Learned estimates of DFT results for real and hypothetical materials (not calculations).

ML-r2SCAN run on Zr7TaAl8Ga2Ir7Rh7 (P4/mmm) finished: longitudinal sound speed = 5.48 km/s
ML-r2SCAN run on yttrium silicide (Y5Si2) (C2/m) finished: density = 4.34 g/cm³
ML-r2SCAN run on barium calcium silicide (Ba2CaSi4) (P42/mnm) finished: Young's modulus = 66 GPa
ML-r2SCAN run on intermetallic HfMoSn4 (I4/mcm) finished: reflectance (450 nm) = 51.5 %
ML-r2SCAN + SOC run on C9H10N2S2 (P-1) finished: valence spin splitting coefficient α = 0.0000 eV Å
ML-r2SCAN+rVV10 run on Cs3AsO3 (P213), at a temperature of 300 K finished: four phonon percent of heat carrying phonons scattering = 17.8
ML-r2SCAN run on La2SiO4(TiN2) (P-1) finished: strongest infrared line = 604 cm-1
ML-r2SCAN run on NdCo2P2Pt12Rh12 (P2/m) finished: width of hyperbolic range = 0.000 eV
ML-r2SCAN+rVV10 run on a-Si22Hf9.3Zr2O66.7 (remark: a learned potential made the glass) finished: mean bond length = 1.807 Å
ML-r2SCAN run on intermetallic WCu4Ga3 (P4/mmm) finished: magnon bandwidth = 271 meV
ML-r2SCAN+rVV10 run on HfO2(210) (Pca21) with a Mg2Sn(111) (Fm-3m) overlayer finished: interface dipole = 0.26 eV
ML-r2SCAN+rVV10 run on Ag3Sn(001) (Pmmn) with a ZrTe2(0001) (P-3m1) overlayer finished: contact potential = 0.64 eV
ML-r2SCAN+rVV10 shifted to the HSE06 gap run on C14Zn10O2 (P-1) finished: predicted onset above band gap = 0.433 eV
ML-r2SCAN+U run on calcium magnesium cobalt oxide (CaMg14CoO16) (P4/mmm) finished: density = 3.72 g/cm³
ML-r2SCAN run on iridium hydride (Ir6H) (P-4m2) finished: magnetisation = 0.025 T
ML-r2SCAN+rVV10 shifted to the HSE06 gap run on Na2Sc3AgS2O4 (C2/m) finished: birefringence at 589 nm = 0.136